# Estimates from a network trained on simulations for materials that may not exist

Crystal	Symmetry	Theory	B0 [GPa]
Ga₂Ru₃Sb₅	I-43m	ML-r2SCAN+rVV10	135
Mo₃V₅Zr₄	P-6m2	ML-DFT-r2SCAN	154
Bi₂V₄LiSbTe₁₂	R-3m	ML-DFT-PBEsol	37
Zr₂Mg₃	I4/mmm	ML-DFT-r2SCAN	56